Predictions of a model fitted to DFT for known or invented materials (not simulated directly):

- hexagonal BeO(10-10)/orthorhombic La2TiO5(001) interface: ML-r²SCAN+rVV10 interface dipole 1.66 eV
- CsInTe2 (I4/mcm): ML-r²SCAN shifted to the HSE06 gap + SOC refractive index at 589 nm (along c) 3.15
- Pd2AgZn4 (Cmmm): ML-r2SCAN meta-GGA unscreened plasma energy of free electrons 6.49 eV
- La2Mg3Ga3 (Pmmm): ML-r2SCAN meta-GGA interband ε2 (1.5 eV) 32.0
- La3BiSn4O14 (R-3m, #166): ML-r²SCAN+rVV10 cohesive energy 5.75 eV/atom
- AcNbO4 (P2_1/c, #14): ML-r2SCAN meta-GGA density 7.24 g/cm³
- C22H24N2O6Se (P1, #1): ML-r²SCAN+rVV10 elastic constant (C11) 20 GPa
- MoZn8P15 (P63cm): ML-r²SCAN+rVV10 density 4.08 g/cm³
- Gd3Ge6Ga2 (Im-3m): ML-r2SCAN meta-GGA spin polarisation of current 3 %
- Ho3SN (Pm-3m, #221): ML-r2SCAN meta-GGA sunlight absorbed by an opaque piece 48.5 %
- Be24SiMo2Ru3 (I4/mmm, #139): ML-r2SCAN meta-GGA net moment 0.000 μB/atom
- Se10H8B2N4F4 (C2/m, #12): ML-r²SCAN + SOC valence spin splitting coefficient α 0.0000 eV Å
- AgNb3O8 (Ibam, #72): ML-r²SCAN + SOC conduction spin splitting coefficient α 0.0000 eV Å
- K3CeAs2O8 (P2/m, #10): ML-r²SCAN+U shifted to the HSE06 gap birefringence at long wavelengths 0.0222
- AlS2Se (P2_1/m, #11), at 300 kelvin: ML-r²SCAN+rVV10 four phonon percent of heat carrying phonons scattering 12.5
- CuPt2 (P4/mmm, #123): ML-r2SCAN meta-GGA bulk over shear modulus 2.94
- ZnBi4Pb2O9 (P1): ML-r²SCAN+rVV10 widest phonon gap 21 cm-1
- Co3Bi4 (Immm, #71): ML-r2SCAN meta-GGA elastic constant (C11) 100 GPa
- Fm-3m Al(110) on P2/c InNbO4(010): ML-r²SCAN+rVV10 shortest distance across 1.80 Å
- InGa2Te3 (C2/m, #12), tellurium-site germanium, at the allowed chemical potentials that minimize its formation energy: ML-r²SCAN+rVV10 with HSE06 band edges (remark: further charges may be stable) formation energy with Fermi level at valence band top (charge -1) 1.98 eV
- Ca8P4At10Pt (Cc, #9): ML-r2SCAN meta-GGA hole mass (along c) 1.87 m_e
- AlZn7Cr3CuAg (P4mm, #99): ML-r2SCAN meta-GGA elastic constant (C66) 53.0 GPa
- LaPtLu (P-62m, #189): ML-r2SCAN meta-GGA interband ε2 (0.75 eV) 41.3
- HfZrTi5Be5V4 (P3m1): ML-r2SCAN meta-GGA interband ε2 (5 eV) 7.58
- ZnCoFeAg (F-43m, #216): ML-r2SCAN meta-GGA interband ε2 (5 eV) 5.76
- SrCa2P2 (P-3m1): ML-r²SCAN+rVV10 mean phonon frequency 178 cm-1
- La2MnSb4 (P-4m2, #115): ML-r²SCAN+rVV10 Debye temperature 233 K
- Y3Al2As5 (P21/c), neutral Al vacancy, Al-rich: ML-r2SCAN meta-GGA change of net moment 0.37 μB
- MnPd7 (Im-3m, #229): ML-r2SCAN meta-GGA unscreened plasma energy of free electrons 5.83 eV
- NaRbWF6 (P-31c, #163): ML-r²SCAN+U shifted to the HSE06 gap refractive index at 589 nm (along c) 1.47
- Pd3Zn2Se (Cmcm, #63): ML-r2SCAN meta-GGA volume 15.9 Å³/atom
- AuCAs (P-3, #147): ML-r2SCAN meta-GGA mean interband ε2 from 800 to 2500 nm 11.9